Surrogate-model predictions

| compound | symmetry | system | theory | remark | result |
|---|---|---|---|---|---|
| HfSiO₄ (hafnium(IV) silicate) | I4₁/amd | Ag–Be defect pair (Ag_{Si}–Beᵢ) | ML-HSE06 | shallow levels aren't counted | (-1/0) thermodynamic transition level below the conduction band edge 5.16 eV |
| hexagonal germanium(IV) oxide | - | W–vacancy defect pair (W_{Ge}–V_{Ge}) | ML-estimated HSE06 | shallow levels aren't counted | (-1/0) thermodynamic transition level below the conduction band edge 1.89 eV |
| rhombohedral lanthanum aluminium oxide | - | Y–Mn defect pair (Y_{Al}–Mnᵢ) | estimated HSE06 | shallow levels aren't counted | (+2/+3) thermodynamic transition level below the conduction band edge 3.56 eV |
| cuprite red copper oxide | - | In–F defect pair (In_{Cu}–Fᵢ) | estimated HSE06 | shallow levels aren't counted | (-1/0) thermodynamic transition level below the conduction band edge 0.32 eV |
| Si₂N₂O (disilicon dinitride oxide) | Cmc2₁ | Ta–Zn defect pair (Ta_{Si}–Zn_{Si}) | estimated HSE06 | shallow levels aren't counted | (-2/-1) thermodynamic transition level below the conduction band edge 0.87 eV |
| zinc-blende SiGe | F-43m | In on Ge's site next to Sc on Ge's site, an ordered alloy | ML-predicted HSE06 | shallow levels aren't counted | (-2/-1) thermodynamic transition level below the conduction band edge 0.82 eV |
| c-boron monoarsenide | - | W–Na defect pair (W_{B}–Naᵢ) | ML-predicted HSE06 | shallow levels aren't counted | (+1/+2) thermodynamic transition level below the conduction band edge 1 eV |
| diamond cubic elemental silicon | Fd3̄m | Ag–Au defect pair (Ag_{Si}–Au_{Si}) | ML-predicted HSE06 | shallow levels aren't counted | (0/+1) thermodynamic transition level below the conduction band edge 1.05 eV |